Surrogate-model predictions for possibly hypothetical materials (not first-principles results):

Within ML-r²SCAN, TlP2H5AuO9 in P-1 is found to have a hydrostatic bulk modulus of 20 GPa.
tetragonal Cr₂LaMg in P4mm was studied in ML-r²SCAN, where its interband ε2 (5 eV) equals 5.60.